Surrogate-model predictions

| formula | method | remark | result |
|---|---|---|---|
| AlB2-type YSi2 (10-10) on top of ZrPtGe (100) | surrogate r2SCAN+rVV10 | - | work of separation (WoS) 3.5 J/m2 |
| tetragonal PbTiO3 (100) on top of As2S3 (010) | surrogate r2SCAN+rVV10 | - | work of separation (WoS) 0.55 J/m2 |
| Nb3Pt (100) on top of ScS (100) | surrogate r2SCAN+rVV10 | - | work of separation (WoS) 2.33 J/m2 |
| Pm-3m LaSn3(100) on P21/m Ir4Si5(100) | surrogate r2SCAN+rVV10 | - | work of separation (WoS) 2.07 J/m2 |
| ScSb (100) on top of ZnF2 (100) | surrogate r2SCAN+rVV10 | this method failed a lab check: work of separation | work of separation (WoS) 0.89 J/m2 |
| YGa2 (0001) on top of RbDyO2 (10-14) | surrogate r2SCAN+rVV10 | this method failed a lab check: work of separation | work of separation (WoS) 1.5 J/m2 |
| Fm-3m LaMg3(110) on Pm-3m Fe4N(110) | surrogate r2SCAN+rVV10 | - | work of separation (WoS) 2.78 J/m2 |
| LaCu2 (0001) on top of SrMg (110) | surrogate r2SCAN+rVV10 | - | work of separation (WoS) 2.02 J/m2 |
| MoSi2 (001) on top of NiB (010) | surrogate r2SCAN+rVV10 | - | work of separation (WoS) 3.15 J/m2 |
| PdTe (10-10) on top of PdGa (110) | surrogate r2SCAN+rVV10 | - | work of separation (WoS) 1.68 J/m2 |
| ScB12 (110) on top of LiB3O5 (100) | surrogate r2SCAN+rVV10 | this method failed a lab check: work of separation | work of separation (WoS) 1.67 J/m2 |
| ThN (100) on top of KPrO2 (10-14) | surrogate r2SCAN+rVV10 | this method failed a lab check: work of separation | work of separation (WoS) 1.43 J/m2 |
| Al (100) on top of hexagonal NbN (10-10) | surrogate r2SCAN+rVV10 | - | work of separation (WoS) 2.99 J/m2 |
| Zr2Ni (110) on top of ZnSiN2 (100) | surrogate r2SCAN+rVV10 | this method failed a lab check: work of separation | work of separation (WoS) 3.15 J/m2 |
| Fd-3m ZnAl2O4(111) on Pnna BiTaO4(010) | surrogate r2SCAN+rVV10 | - | work of separation (WoS) 2.29 J/m2 |
| Pt2Si (100) on top of MgCl2 (0001) | surrogate r2SCAN+rVV10 | this method failed a lab check: work of separation | work of separation (WoS) 0.27 J/m2 |
| Hf3Al3C5 (0001) on top of Ni2B (101) | surrogate r2SCAN+rVV10 | - | work of separation (WoS) 3.89 J/m2 |
| Mo3Ga (100) on top of Cr (100) | surrogate r2SCAN+rVV10 | - | work of separation (WoS) 4.08 J/m2 |
| TaRu (110) on top of TiIr3 (111) | surrogate r2SCAN+rVV10 | - | work of separation (WoS) 5.66 J/m2 |
| TaSi2 (0001) on top of Ni3Sn4 (20-1) | surrogate r2SCAN+rVV10 | - | work of separation (WoS) 2.81 J/m2 |
| Rh (001) coating on MoC (10−11) | surrogate r2SCAN+rVV10 | this method has passed no lab check, and failed one on pairs that react | interfacial cleavage energy 5.21 J/m2 |
| Ir2Si (001) on top of ZnCN2 (110) | surrogate r2SCAN+rVV10 | this method failed a lab check: work of separation | work of separation (WoS) 0.96 J/m2 |
| Pt2B (10-10) on top of BaCu2O2 (100) | surrogate r2SCAN+rVV10 | this method failed a lab check: work of separation | work of separation (WoS) 1.82 J/m2 |
| Pm-3n V3Ge(100) on Fm-3m HoTe(100) | surrogate r2SCAN+rVV10 | - | work of separation (WoS) 1.84 J/m2 |